Estimates for ideal, clean interfaces

Formula, Functional, Remark, W_sep [J/m2]
P63/mmc Lu(10-10) on Cmc21 Si2N2O(100), ML-r2SCAN+rVV10, this method failed a lab check: work of separation, 4.18
InGaN2 (010) [Pmc21] [wurtzite (10-10)] with a SrZrN2 (10-14) [R-3m] overlayer, ML-r2SCAN+rVV10, -, 1.39
Pt (111) [Fm-3m] with an YSi2 (10-11) [P6/mmm] overlayer, ML-r2SCAN+rVV10, -, 3.77
ZnGa2O4 (100) [Fd-3m] with a TiCoSb (100) [F-43m] overlayer, ML-r2SCAN+rVV10, -, 2.75